ML-r2SCAN meta-GGA gives CaNiAl3 [I4mm] a shear modulus G of 39.8 GPa.
ML-r2SCAN and r2SCAN+rVV10 predicts that cubic BaSr2I6 [No. 205] has an ε(0) of 8.1.
ML-r2SCAN meta-GGA gives a (1 1 0)-oriented surface of monoclinic KNa2BiO4 [No. 8] (from the bulk band edges) a valence band maximum below the vacuum level of 4.46 eV.
ML-r2SCAN with HSE06 band edges predicts that an AuCu3/InGaP2(001) Schottky junction (remark: this method failed a lab check) has an electron Schottky barrier of 0.92 eV.
ML-HSE06 hybrid DFT predicts that O on the Te site in tetragonal SrAu2Te2 [No. 141] (remark: further charges may be stable) has a (1−/0) CTL above the VBM of 1.62 eV.
ML-r2SCAN+rVV10 gives SiNH glass (atomic ratio Si:N:H = 42:50:8, ρ = 2.543 g/cm³) (remark: a learned potential made the glass) a Young's modulus E of 190 GPa.
ML-r2SCAN+rVV10 predicts that ZrSiOx glass (Zr:Si = 66:34) (remark: a learned potential made the glass) has a density (d) of 4.38 g cm⁻³.
ML-r2SCAN meta-GGA predicts that the (10-10) surface of SrTe2O7 [P31] has a surface formation energy of 0.91 J/m^2.
ML-r2SCAN meta-GGA predicts that a (30-31)-oriented surface of hexagonal Zn3Ga6Ni8Sb45Pt10 [No. 187] has a surface formation energy of 0.69 J/m^2.
ML-HSE06 with spin–orbit coupling predicts that an Al0.1875Ga0.8125As0.5625P0.4375/GaAs1−xSbx (x = 0.4375) heterostructure on GaAs(001) (remark: this method failed a lab check) has a valence band discontinuity ΔE_v (positive if higher in the first layer) of -0.84 eV.
ML-r2SCAN meta-GGA gives the (100) surface of ZnThN2 [I41/amd] (from the bulk band edges) a valence band maximum below the vacuum level of 3.54 eV.
ML-r2SCAN+rVV10 gives cubic Ca16NiS15 [No. 229] an effective hole mass of 3.6 m_0.
ML-r2SCAN+rVV10 gives monoclinic Pr2Bi2P4WN [No. 12] (remark: 4f levels left out) an estimated bandgap energy of 0.00 eV.
ML-HSE06 hybrid DFT predicts that Ga on the Cd site in tetragonal ordered Mg0.2Cd0.8Te [No. 119] (remark: further charges may be stable) has a (0/1+) CTL above the VBM of 1.82 eV.
ML-r2SCAN+rVV10 gives non-crystalline Hf17.6Al13Y11.3O30.8N27.3 (remark: a learned potential made the glass) a density (d) of 6.80 g cm⁻³.
ML-r2SCAN+D3 gives amorphous Ge13Ga4Te29Se54 (remark: a learned potential made the glass) an estimated band gap (tail states excluded) of 1.31 eV.